Ni3W on amorphous HfSiO4 was studied in ML-r2SCAN (remark: a learned potential made the glass), where its unrelaxed work of separation equals 1.0 J/m².

Within ML-r²SCAN+rVV10, amorphous Hf71In29 oxide (remark: a learned potential made the glass) is found to have a density of 8.8 g/cm³.